Compound, Space group, Theory, Predicted bandgap [eV]
Sn3VO5, P21/c, ML-hybrid DFT (HSE06), 1.65
Na24Nb7SbO32, R3m, ML-hybrid DFT (HSE06), 5.01
PbAl₈O₁₂F₄, "C2/m, monoclinic", ML-G0W0 with spin-orbit coupling, 5.12
yttrium hafnium copper arsenide (Y₂Hf₃Cu₃As₇), "Cmce, orthorhombic", ML-hybrid DFT (HSE06), 0.00
Ba₅PTe₄, "P4₁, tetragonal", ML-hybrid DFT (HSE06), 1.14
C₂₆H₂₆Na₂N₈O₈, "P1̄, triclinic", ML-hybrid DFT (HSE06), 3.33
platinum hafnium bromide (PtHfBr₆), "C2/c, monoclinic", ML-hybrid DFT (HSE06), 2.84
manganese chromium oxide (Mn₆CrO₇), "Cmc2₁, orthorhombic", ML-hybrid DFT (HSE06), 2.10
KCa(CO₃)F, "P6̄m2, hexagonal", ML-hybrid DFT (HSE06), 6.18
Rb₂CdGeF₆, "Fm3̄m, cubic", ML-hybrid DFT (HSE06), 4.26
SrSb₂Te₄, "P1̄, triclinic", ML-hybrid DFT (HSE06), 0.95
vanadium molybdenum sulfide (V₄MoS₈), "R3m, rhombohedral", ML-hybrid DFT (HSE06), 0.64
NiAg₃Os₃Ta₂Si₇, "P1̄, triclinic", ML-hybrid DFT (HSE06), 0.00
ordered Zn₀.₈Hg₀.₂S, "R3m, rhombohedral", ML-hybrid DFT (HSE06), 2.06
silver cobalt sulfide (AgCo₂S₄), "Fd3̄m, cubic", ML-hybrid DFT (HSE06), 0.00
CuZn2AlS4, Pc, ML-hybrid DFT (HSE06), 3.23
TeO3, Pm-3m, ML-GW (G₀W₀@r²SCAN), 2.05
K₃Na₃AlPbF₁₁, "Pna2₁, orthorhombic", ML-hybrid DFT (HSE06), 6.77
O₁₈H₁₆N₄S₂, "P2₁/c, monoclinic", ML-HSE06+D3, 5.18
barium hafnium sulfide (Ba₃Hf₂S₇), "Cmcm, orthorhombic", ML-hybrid DFT (HSE06), 1.51
zirconium bismuth telluride (Zr₃BiTe), "P2₁/m, monoclinic", ML-hybrid DFT (HSE06), 0.00
intermetallic RbAgSn₂, "Fd3̄m, cubic", ML-hybrid DFT (HSE06), 0.12
intermetallic Ca₂Pd₆PtAu₃, "R3m, rhombohedral", ML-hybrid DFT (HSE06), 0.00
HgMgTe2, P-4m2, ML-hybrid DFT (HSE06), 1.41